Estimates, from a fitted model

Table. ML-estimated atomic volume [Å³].
Ba$_{6}$Bi$_{14}$Fe$_{4}$O$_{33}$ | 16.10
Zr3N8 | 10.91
NdSbS$_{4}$ | 24.1
Sm$_{3}$SiTeH$_{3}$O$_{7}$ | 13.54
Ca2CrOsO6 | 11.12
cubic PbTe$_{0.41}$Se$_{0.59}$ (Fm-3m) | 30.5
orthorhombic H$_{10}$PdC$_{10}$I (Cmcm) | 11.55
Ca(PGe)$_{2}$ | 21.0
OBH$_{10}$C$_{2}$ | 8.47
WI$_{2}$O$_{8}$ | 14.82
PrCd3As3 | 25.3
SrTl$_{2}$GeSe$_{4}$ | 28.4
Ag5Sm4Si4O16F | 13.28
Na$_{3}$Nb$_{3}$Ge$_{2}$O$_{13}$ | 12.66
ZrH$_{8}$C$_{4}$Br$_{4}$O$_{2}$ | 15.26
TiAlRu | 14.80
VY$_{3}$Pd$_{2}$O$_{8}$F$_{2}$ | 12.82
SEuO$_{2}$ | 15.15
monoclinic Na$_{2}$Co$_{3}$O(SO$_{4}$)$_{3}$ (C2/c) | 11.66
Tl$_{2}$SnH$_{2}$Cl$_{4}$O | 22.7
Pr$_{2}$Rh$_{2}$Pb | 23.0
VPdF6 (R-3) | 13.04
CaGaAsO$_{5}$ | 12.24
Cd$_{2}$NiBr$_{2}$O$_{2}$ | 18.92
Tl$_{2}$CrNiF$_{7}$ | 15.04
ErH2SeNO7 | 11.90
KZr$_{2}$V$_{3}$O$_{12}$ | 15.94
Ag$_{4}$Bi$_{4}$S$_{9}$ | 23.0
Lu$_{3}$Rh$_{3}$Ga$_{2}$Si | 17.69
RbPrO$_{2}$ | 18.94
Cs$_{4}$CdI$_{6}$ | 48.4
SrGe5 | 22.1